Calculated results with some random noise added

- 4H-SiC (P63mc), S on C's site next to vanadium (V, which isn't a vacancy) on Si's site: approximate DFT-HSE06 complex binding energy (neutral defects, positive means attraction) 2.2 eV
- zircon-type hafnium silicate (I41/amd, no. 141), interstitial Zr diffusion, charge state +4: approximate DFT-r2SCAN E_mig along [0 0 1] 1.6 eV
- ordered Hf0.5Zr0.5O2 (Pc, no. 7), W-on-Hf substitution paired with a Ga-on-Hf substitution, ordered arrangement of the alloy atoms: approximate DFT-HSE06 (remark: a level of Ga_Hf–W_Hf may be missing) complex binding energy ((Ga_{Hf}-W_{Hf})′ from Ga_{Hf}′ + W_{Hf}^{×}, positive means attraction) 0.26 eV
- α-quartz SiO2 (P3221), Al on Si's site next to interstitial Li: approximate DFT-HSE06 (remark: some electrons of Al_Si–Li_i(-2) may be the host's own; the host may rearrange around Li_i(-1)) complex binding energy (Fermi energy at the conduction band edge, positive means attraction) -0.7 eV
- monoclinic hafnia, Lu-on-Hf substitution paired with a Ba-on-Hf substitution: approximate DFT-HSE06 (remark: the host may rearrange around Ba_Hf–Lu_Hf(-1)) (−/3−) CTL above the VBM 1.61 eV
- C (Fd-3m), N on C's site next to a vacancy of C: approximate DFT-HSE06 (−/2−) CTL above the VBM 5 eV
- rutile GeO2 (P42/mnm), Ga on Ge's site next to N on O's site: approximate DFT-HSE06 (remark: Ga_Ge–N_O(+3) has rearranged away from the named sites; the host may rearrange around N_O(+4)) complex binding energy ((Ga_{Ge}-N_{O})^{•••} from Ga_{Ge}′ + N_{O}^{••••}, positive means attraction) 3.09 eV
- h-BN (P63/mmc), C on B's site next to a vacancy of N: approximate DFT-HSE06 (remark: C_B–v_N can rearrange into a lower defect) (+/0) CTL above the VBM 2.82 eV
- cubic indium(III) oxide, Zr-on-In substitution paired with a N-on-O substitution: approximate DFT-HSE06 (remark: N_O–Zr_In(+5) may not be converged; N_O(+5) may not be converged) complex binding energy (Fermi level at the host's own trapped hole's level, positive means attraction) -1.6 eV
- cubic boron arsenide (F-43m, no. 216), B vacancy paired with a Si-on-As substitution: approximate DFT-HSE06 (remark: at or just beyond a band edge in HSE06) (+/0) CTL above the VBM -0.23 eV
- zinc-blende gallium phosphide (F-43m, no. 216), Si-on-Ga substitution paired with an O-on-P substitution: approximate DFT-HSE06 complex binding energy ((O_{P}-Si_{Ga})^{×} from O_{P}′ + Si_{Ga}^{•}, positive means attraction) 1.21 eV
- β-Ga2O3 (C2/m), Sn on Ga's site next to a vacancy of Ga: approximate DFT-HSE06 (remark: Sn_Ga–v_Ga(+2) can rearrange into a lower defect; the host may rearrange around Sn_Ga–v_Ga(+2); Sn_Ga–v_Ga can rearrange into a lower defect; v_Ga(+1) can rearrange into a lower defect; the host may rearrange around v_Ga(+1); v_Ga can rearrange into a lower defect) complex binding energy ((Sn_{Ga}-V_{Ga})^{••} from Sn_{Ga}^{•} + V_{Ga}^{•}, positive means attraction) 0.07 eV